Estimates from a network trained on simulations for real and hypothetical materials (not simulated directly)

Formula & Theory & Interface dipole potential [eV] \\
\hline
Pm-3m NiAl(110) on Pmc21 AlInN2(100) [wurtzite (11-20)], fit 2 & ML-r2SCAN+rVV10 & 0.8 \\
C2/m BaBiO3(10-1) on Fm-3m ZrO2(111), fit 2 & ML-r2SCAN+rVV10 & -1.0 \\
Pm-3m NbIr3(100) on Fm-3m SnTe(111) & ML-r2SCAN+rVV10 & 1.0 \\
perovskite GdGaO₃(110)/orthorhombic Rb₂PtS₂(011) interface & ML-r2SCAN+rVV10 & 1.6 \\
orthorhombic Sb₂S₃(100)/kesterite Cu₂ZnSnS₄(100) interface & ML-r2SCAN+rVV10 & -0.6 \\
cubic InSb(111)A/tetragonal AgLaOS(001) interface, coincidence cell 2 & ML-r2SCAN+rVV10 & 0.1 \\
rock-salt LiI(100)/rhombohedral Al₂O₃(01-12) interface, coincidence cell 2 & ML-r2SCAN+rVV10 & 0.4 \\
cubic ZnS(110)/orthorhombic Ag₂O₃(110) interface & ML-r2SCAN+rVV10 & -0.6 \\
orthorhombic Na₂PtO₂(001)/orthorhombic Si₂CN₄(100) interface & ML-r2SCAN+rVV10 & -2.8 \\
cubic CdSe(110)/orthorhombic Sb₂S₃(100) interface & ML-r2SCAN+rVV10 & 0.4 \\
orthorhombic YF₃(010)/cubic Rb₂O(110) interface, coincidence cell 2 & ML-r2SCAN+rVV10 & 2.0 \\
cubic ScAl₃(110)/palmierite-type Ba₃P₂O₈(0001) interface & ML-r2SCAN+rVV10 & 3.4 \\
cubic Ar(100)/CaTiS₃(100) (P4mm) interface & ML-r2SCAN+rVV10 & -0.2 \\
P42/mnm Ti2N(110) on P21/c NdSe2(100) & ML-r2SCAN+rVV10 & -1.1 \\
fluorite CaF₂(110)/antifluorite K₂S(110) interface & ML-r2SCAN+rVV10 & -0.3 \\
trigonal SrMg₂Sb₂(0001)/rocksaline MgMoN₂(10-12) interface & ML-r2SCAN+rVV10 & -1.0 \\